- antifluorite dimagnesium carbide, B_{C} center: ML-r2SCAN with HSE06 band edges (remark: further charges may be stable) trap level E_t − E_v (1-/0) 0.65 eV
- ordered In0.125Ga0.875N [#8], Al_{In} center: ML-HSE (remark: further charges may be stable) trap level E_t − E_v (1-/0) 3.13 eV
- BaZn(BO3)F [#174], O_{F} center: ML-r2SCAN with HSE06 band edges (remark: further charges may be stable) trap level E_t − E_v (1-/0) 1.94 eV
- Hf2(CN2)N2 [#164], Al_{Hf} center: ML-DD-RSH-CAM (remark: further charges may be stable) trap level E_t − E_v (1-/0) 0.62 eV
- Er3AgSnS7 [#173], N_{S} center: ML-HSE (remark: further charges may be stable; 4f levels left out) trap level E_t − E_v (1-/0) 0.68 eV
- CaRh2Se4 [#62], Mg_{Rh} center: ML-HSE (remark: further charges may be stable) trap level E_t − E_v (1-/0) 0.07 eV
- AlMo4Se8 [F-43m], Se on Al's site: ML-HSE (remark: further charges may be stable) trap level E_t − E_v (1-/0) 0.83 eV
- BiI3 [P-31m], Sn on Bi's site: ML-DD-RSH-CAM (remark: further charges may be stable) trap level E_t − E_v (1-/0) 1.42 eV
- MgCuZnSiTe4 [#82], Li_{Zn} center: ML-HSE (remark: further charges may be stable) trap level E_t − E_v (1-/0) 0.09 eV
- ScAl3C3 [#194], V_{Sc} center: ML-r2SCAN with HSE06 band edges (remark: further charges may be stable) trap level E_t − E_v (1-/0) 0.00 eV
- zinc germanium arsenide [#122], Li_{Zn} center: ML-r2SCAN with HSE06 band edges (remark: further charges may be stable) trap level E_t − E_v (1-/0) 0.02 eV
- Cu2HgGeSeS3 [Cm], Li on Ge's site: ML-HSE (remark: further charges may be stable) trap level E_t − E_v (1-/0) 0.19 eV
- KCuS [#62], H_{i} center: ML-DD-RSH-CAM (remark: further charges may be stable) trap level E_t − E_v (1-/0) 2.95 eV
- Sr3Y2Ge3O12 [Ia-3d], Ba on O's site: ML-HSE (remark: further charges may be stable) trap level E_t − E_v (1-/0) 4.66 eV
- InScO3 [#73], N_{O} center: ML-r2SCAN with HSE06 band edges (remark: further charges may be stable) trap level E_t − E_v (1-/0) 2.08 eV
- AgGaTeSe [#9], Sb_{Te} center: ML-r2SCAN+rVV10 with HSE06 band edges (remark: further charges may be stable) trap level E_t − E_v (1-/0) 0.42 eV
- CsTbZnSe3 [#63], Sb_{Zn} center: ML-r2SCAN+rVV10 with HSE06 band edges (remark: further charges may be stable; 4f levels left out) trap level E_t − E_v (1-/0) 1.95 eV
- HfGe4O10 [#58], Sb_{Hf} center: ML-r2SCAN with HSE06 band edges (remark: further charges may be stable) trap level E_t − E_v (1-/0) 3.43 eV
- tin disulfide [#186], In_{Sn} center: ML-r2SCAN+rVV10 with HSE06 band edges (remark: further charges may be stable) trap level E_t − E_v (1-/0) 0.69 eV
- Li3LuN2 [#14], Lu_{N} center: ML-HSE (remark: further charges may be stable) trap level E_t − E_v (1-/0) 2.63 eV
- stannite Ag2CdSnS4, As_{S} center: ML-HSE (remark: further charges may be stable) trap level E_t − E_v (1-/0) 1.07 eV
- Ca3Al2P4 [#15], Ge_{P} center: ML-HSE (remark: further charges may be stable) trap level E_t − E_v (1-/0) 0.58 eV
- ordered In0.5Al0.5As [#122], Fe_{In} center: ML-HSE (remark: further charges may be stable) trap level E_t − E_v (1-/0) 0.63 eV
- BaCu2GeO4 [#152], V_{Cu} center: ML-DD-RSH-CAM (remark: further charges may be stable) trap level E_t − E_v (1-/0) 1.21 eV